Estimated by a model fitted to DFT

surrogate HSE06 gives Y on Hf's site next to interstitial Li in monoclinic HfO2 (P21/c) a binding energy (positive if they attract) (Y_Hf(-1) + Li_i(+1) → Y_Hf–Li_i(0)) of 0.32 eV. ML-HSE06 predicts that the Cu_Al–F_O center in alpha-Al₂O₃ (remark: shallow levels aren't counted) has a transition level above valence band (+1/0) of 1.02 eV. estimated HSE06 gives interstitial F next to interstitial H in C (Fd-3m) a binding energy (positive if they attract) (F_i(-1) + H_i(0) → F_i–H_i(-1)) of 0.51 eV. ML-estimated HSE06 predicts that tantalum interstitial migration in β-Ga₂O₃ (q=+2) has a migration barrier of 1.29 eV. ML-HSE06 predicts that the Coᵢ–Fᵢ center in Si (remark: shallow levels aren't counted) has a transition level above valence band (+2/0) of 0.26 eV. estimated HSE06 gives the As_Zr–Ga_Zr center in monoclinic ZrO₂ (remark: shallow levels aren't counted) a transition level above valence band (+2/+1) of 0.44 eV. ML-estimated HSE06 predicts that the Be_Si–Se_Si center in 4H-SiC (P6₃mc, hexagonal) (remark: shallow levels aren't counted) has a transition level above valence band (0/-1) of 2.8 eV. surrogate HSE06 predicts that the Br_N–Hf_Al center in AlN has a binding energy (positive if they attract) (Br_N(0) + Hf_Al(0) → Br_N–Hf_Al(0)) of 1.02 eV.